Values estimated by a neural network for known or invented materials

* Ra3Cr2Se6 [R-3c], P_Cr: ML-r2SCAN+rVV10 with HSE06 band edges (remark: further charges may be stable) transition level ε(+1/0) measured from the VBM 0.6 eV
* Sr2ZrAg2 [P4/mbm], (1 0 0) face: ML-r²SCAN surface energy per unit area 0.7 J m⁻²
* SrYMg6 [Amm2]: ML-r²SCAN predicted electronic band gap 0.0 eV
* junction between InGaAs (In fraction 0.3125) and AlAs on a (110) Zn0.0625Cd0.9375Se substrate: ML-HSE06 with spin–orbit coupling (remark: this method failed a lab check) band offset CBM(second layer) − CBM(first layer) 0.9 eV
* P-6m2 MoP(10-11) contact to Pnma YAlO3(001): ML-r2SCAN+rVV10 with HSE06 band edges (remark: this method failed a lab check) ΦBn 3.5 eV
* NaAl2Sn2F15 [P-1]: ML-r²SCAN electronic part of the relative permittivity at the r²SCAN level 2.0
* melt-quenched amorphous Sr0.7Si0.3O1.186N0.076: ML-r2SCAN with HSE06's shift (remark: a learned potential made the glass; this method failed a lab check) predicted Tauc bandgap Eg 4.4 eV
* a-Co69Mo17Hf14: ML-r²SCAN (remark: a learned potential made the glass; the modulus is about 15% above a fully relaxed glass's) Young's modulus (Y) 152 GPa